Machine-learning estimates, not calculations

| Crystal | Symmetry | System | Method | Result |
|---|---|---|---|---|
| GaN | - | pair made of Si substituting for Ga and an interstitial Co atom | ML-estimated HSE06 hybrid DFT | E_b for Si_Ga⁺ + Co_i²⁺ -> (Si_Ga–Co_i)³⁺ (energy released on pairing) -1.09 eV |
| rutile GeO2 | P42/mnm | Be on Ge's site next to Cu on Ge's site | estimated HSE06 hybrid DFT | E_b for Be_Ge²⁻ + Cu_Ge²⁻ -> (Be_Ge–Cu_Ge)⁴⁻ (energy released on pairing) -0.94 eV |
| 4H-SiC | P63mc, hexagonal | pair made of Ge substituting for C and a C interstitial | ML-estimated HSE06 hybrid DFT | E_b for neutral pair from neutral constituents (energy released on pairing) 0.38 eV |
| alpha-quartz SiO2 | - | pair made of Sn substituting for Si and Sr substituting for Si | surrogate HSE06 hybrid DFT | E_b for p-type limit, E_F = E_v (energy released on pairing) 0.53 eV |
| sinoite (Si2N2O) | - | pair made of Zr substituting for Si and an interstitial F atom | ML-predicted HSE06 hybrid DFT | E_b for Zr_Si⁰ + F_i⁺ -> (Zr_Si–F_i)⁺ (energy released on pairing) 0.95 eV |
| HfSiO4 | I41/amd, tetragonal | pair made of C substituting for Hf and Y substituting for Hf | surrogate HSE06 hybrid DFT | E_b for C_Hf⁰ + Y_Hf⁻ -> (C_Hf–Y_Hf)⁻ (energy released on pairing) 0.34 eV |
| rhombohedral perovskite LaAlO3 | - | pair made of Ca substituting for La and K substituting for La | estimated HSE06 hybrid DFT | E_b for n-type limit, E_F = E_c (energy released on pairing) -0.22 eV |
| h-BN | - | pair made of F substituting for N and an interstitial C atom | surrogate HSE06 hybrid DFT | E_b for neutral pair from neutral constituents (energy released on pairing) 4.8 eV |
| beta-Si3N4 | - | pair made of antisite Si on the N sublattice and an interstitial Fe atom | ML-estimated HSE06 hybrid DFT | E_b for Si_N⁻ + Fe_i⁺ -> (Si_N–Fe_i)⁰ (energy released on pairing) 1.84 eV |
| tetragonal SrTiO3 | I4/mcm | Be on Sr's site next to C on Ti's site | ML-HSE06 hybrid DFT | E_b for Be_Sr⁰ + C_Ti⁰ -> (Be_Sr–C_Ti)⁰ (energy released on pairing) 0.31 eV |
| Si | - | pair made of a substitutional N dopant and an interstitial Be atom | ML-HSE06 hybrid DFT | E_b for neutral pair from neutral constituents (energy released on pairing) 1.74 eV |
| bixbyite In2O3 | Ia-3 | Ta on In's site next to Ti on In's site | ML-estimated HSE06 hybrid DFT | E_b for Ta_In²⁺ + Ti_In⁺ -> (Ta_In–Ti_In)³⁺ (energy released on pairing) -0.51 eV |
| HfO2 | Pca21, orthorhombic | pair made of Zr substituting for Hf and an interstitial Li atom | estimated HSE06 hybrid DFT | E_b for Zr_Hf⁰ + Li_i⁺ -> (Zr_Hf–Li_i)⁺ (energy released on pairing) 0.02 eV |
| corundum (Al2O3) | - | pair made of W substituting for Al and an interstitial N atom | ML-predicted HSE06 hybrid DFT | E_b for W_Al³⁺ + N_i²⁺ -> (W_Al–N_i)⁵⁺ (energy released on pairing) -2.15 eV |
| β-Ga2O3 | C2/m | interstitial Cl next to interstitial Fe | ML-estimated HSE06 hybrid DFT | E_b for n-type limit, E_F = E_c (energy released on pairing) 0.5 eV |
| romarchite (SnO) | - | pair made of B substituting for Sn and Re substituting for Sn | surrogate HSE06 hybrid DFT | E_b for B_Sn⁻ + Re_Sn⁺ -> (B_Sn–Re_Sn)⁰ (energy released on pairing) 0.53 eV |
| rutile (TiO2) | - | pair made of Mo substituting for Ti and Y substituting for Ti | surrogate HSE06 hybrid DFT | E_b for Mo_Ti⁰ + Y_Ti⁻ -> (Mo_Ti–Y_Ti)⁻ (energy released on pairing) 0.04 eV |
| ceria (CeO2) | Fm-3m | F on O's site next to La on Ce's site | ML-HSE06 hybrid DFT | E_b for neutral pair from neutral constituents (energy released on pairing) 3.25 eV |
| CuAu-I ordered In0.5Ga0.5As | - | pair made of Cd substituting for In and an interstitial N atom, an ordered alloy | ML-HSE06 hybrid DFT | E_b for neutral pair from neutral constituents (energy released on pairing) 0.86 eV |
| Ge | - | pair made of a substitutional P dopant and a Ge interstitial | estimated HSE06 hybrid DFT | E_b for P_Ge⁺ + Ge_i⁰ -> (P_Ge–Ge_i)⁺ (energy released on pairing) 0.66 eV |
| InP | - | pair made of La substituting for In and an interstitial Cl atom | ML-estimated HSE06 hybrid DFT | E_b for E_F = E_v + E_g/2 (energy released on pairing) 0.32 eV |
| MgO | Fm-3m | In on Mg's site next to Na on Mg's site | ML-estimated HSE06 hybrid DFT | E_b for In_Mg⁺ + Na_Mg⁻ -> (In_Mg–Na_Mg)⁰ (energy released on pairing) 0.38 eV |
| 2H-WSe2 | - | pair made of F substituting for Se and an interstitial Co atom | estimated HSE06 hybrid DFT | E_b for p-type limit, E_F = E_v (energy released on pairing) -0.22 eV |
| CaF2 | Fm-3m, cubic | pair made of an interstitial Cu atom and an interstitial H atom | estimated HSE06 hybrid DFT | E_b for Cu_i²⁺ + H_i⁺ -> (Cu_i–H_i)³⁺ (energy released on pairing) -0.71 eV |
| ZnO | - | pair made of Cl substituting for O and an interstitial F atom | ML-HSE06 hybrid DFT | E_b for E_F = E_v + E_g/2 (energy released on pairing) 0.76 eV |
| ordered Hf0.5Zr0.5O2 | Pc, monoclinic | pair made of In substituting for Hf and Y substituting for Hf, an ordered alloy | ML-estimated HSE06 hybrid DFT | E_b for Fermi level at the host's own trapped hole's level (energy released on pairing) 0.71 eV |
| wurtzite AlN | P63mc | Mg on Al's site next to interstitial N | ML-predicted HSE06 hybrid DFT | E_b for Mg_Al⁻ + N_i³⁻ -> (Mg_Al–N_i)⁴⁻ (energy released on pairing) -1.18 eV |
| C | Fd-3m | Sn on C's site next to interstitial Cu | ML-predicted HSE06 hybrid DFT | E_b for neutral pair from neutral constituents (energy released on pairing) 0.05 eV |
| InGaZnO4 | P2/m, monoclinic | pair made of Mg substituting for In and an interstitial N atom, an ordered alloy | surrogate HSE06 hybrid DFT | E_b for Mg_In⁰ + N_i²⁺ -> (Mg_In–N_i)²⁺ (energy released on pairing) 1.6 eV |
| monoclinic ZrO2 | - | pair made of F substituting for O and In substituting for Zr | ML-HSE06 hybrid DFT | E_b for F_O⁺ + In_Zr⁻ -> (F_O–In_Zr)⁰ (energy released on pairing) 0.48 eV |
| hexagonal La2O3 | P-3m1 | F on O's site next to interstitial Na | estimated HSE06 hybrid DFT | E_b for E_F = E_v + E_g/2 (energy released on pairing) -0.1 eV |
| 2H-MoS2 | P63/mmc | Nb on Mo's site next to Nb on Mo's site | ML-predicted HSE06 hybrid DFT | E_b for Nb_Mo⁻ + Nb_Mo⁻ -> (Nb_Mo–Nb_Mo)²⁻ (energy released on pairing) -0.53 eV |